Estimated by a model fitted to DFT

Calculations on the Li-vacancy pair (Li_i–V_O) in theta-Al2O3 [C2/m, #12] with ML-hybrid DFT (HSE06) yield an Eb (V_O (q = -1) + Li_i (q = +1) → (V_O-Li_i) (q = 0), isolated defects minus complex) of 1.68 eV.
Calculations on the Sr-S pair (Sr_Hf–S_O) in HfO2 [Pca21, #29] with surrogate hybrid DFT (HSE06) (remark: shallow levels aren't counted) yield an E(2+/0) - E_VBM of 1.93 eV.